These calculated values have been blurred a little, so none is exact

We ran approximate HSE06 on the B(Si)–Cl(C) center in 4H-SiC and found that its (+2/+1) thermodynamic transition level above the valence band edge is 1.87 eV. When a C(O) center in beta-Ga₂O₃ (C2/m) is calculated with approximate HSE06, the (-1/-2) thermodynamic transition level above the valence band edge is 4.13 eV. We ran approximate HSE06 on the Ga(Hf)–N(O) center in ZrHfO₄ (Pc) (compositionally ordered alloy) (remark: Ga_Hf–N_O(-4) can rearrange into a lower defect; some electrons of Ga_Hf–N_O(-4) may be the host's own; the host may rearrange around Ga_Hf–N_O(-4)) and found that its (-2/-4) thermodynamic transition level above the valence band edge is 5.69 eV. When Ba on Hf's site next to Sn on Hf's site in monoclinic HfO2 (P21/c) is calculated with approximate HSE06 (remark: the host may rearrange around Ba_Hf–Sn_Hf(0)), the (0/-1) thermodynamic transition level above the valence band edge is 1.8 eV. When N on O's site in θ-Al2O3 (C2/m) is calculated with approximate HSE06, the (0/-1) thermodynamic transition level above the valence band edge is 2.54 eV. We ran approximate HSE06 on the B(Si)–B(Si) center in diamond cubic Si and found that its (0/-2) thermodynamic transition level above the valence band edge is 0.32 eV. When the Li(Al)–Hᵢ center in wurtzite AlN (P6₃mc) is calculated with approximate HSE06, the pairing energy (energy released on pairing) for neutral defects is 5.08 eV. When the Be(Ga)–V(Ga) center in hexagonal GaN is calculated with approximate HSE06 (remark: Be_Ga–v_Ga(+2) can rearrange into a lower defect; the host may rearrange around Be_Ga–v_Ga(+2); Be_Ga–v_Ga can rearrange into a lower defect), the pairing energy (energy released on pairing) for Be(Ga) (q = 0) + V(Ga) (q = +1) + h⁺ -> (Be(Ga)-V(Ga)) (q = +2) is 1.44 eV. When platinum hopping between interstitial positions in SiO₂ (P3₂21) (α-quartz, neutral) is calculated with approximate r2SCAN, the energy barrier for migration along [0 0 1] is 0.64 eV. We ran approximate HSE06 on the Be(B)–C(B) center in cubic BN and found that its pairing energy (energy released on pairing) for neutral defects is 5.77 eV.